crystal	space group	system	method	remark	result
Fe3Si on a GaN (10-10) substrate	-	-	ML-r2SCAN meta-GGA	-	interface energy 2.63 J/m²
ordered Mg0.5Zn0.5O(001) surface	P4/nmm	-	ML-r2SCAN meta-GGA	-	ionization energy 5.01 eV
non-crystalline Co13Na75W12	-	-	ML-r2SCAN meta-GGA	a learned potential made the glass	density 3.43 g/cm³
Ca3Sc4O8	R-3m	O migration by the vacancy mechanism, path: the easiest	ML-r²SCAN on a learned potential's paths	-	migration barrier 2.24 eV
GeAs2	Pbam	Si on As's site	ML-HSE06 hybrid DFT	further charges may be stable	transition level above valence band (0/-1) 0.36 eV
AgGe2Br5	Cm	-	ML-DD-RSH-CAM with spin-orbit coupling	-	predicted band gap 3.07 eV
alpha-Cr	-	isolated Y solute atom	ML-r2SCAN meta-GGA	-	heat of solution from its element 3.23 eV
Rb2Mo3As3	P-6m2	-	ML-r²SCAN+rVV10	-	bulk modulus 43.2 GPa